Crystal	Space group	Case	Method	Result
SnGeH2Br6	C2, no. 5	-	ML-r²SCAN+rVV10	electron effective mass m* 0.79 m_0
Sc8Ti33SiAs3Se16	R-3m, no. 166	-	ML-r2SCAN meta-GGA	ΔE_f -0.98 eV per atom
CuPb2As3 (010)	Cc, no. 9	-	ML-RPBE	DFT-RPBE adsorption energy E_ads of N 1.57 eV
Sn4Mo2Ge3N3	I-4m2, no. 119	-	ML-r2SCAN meta-GGA	free-carrier plasma frequency 3.30 eV
BaSrSiSe4 (010)	P21/m, no. 11	from the bulk band edges	ML-r²SCAN+rVV10	ionization potential (IP) 5.85 eV
C15 YNi2	-	-	ML-DFT (PBEsol)	ΔE_f -0.41 eV per atom
La3ScSi3	P63	-	ML-r2SCAN meta-GGA	estimated bandgap 0.00 eV
calcium selenide (100)/chromium nitride (100) interface	-	-	ML-r²SCAN+rVV10 with HSE06 band edges	VBO (CaSe − CrN) -0.65 eV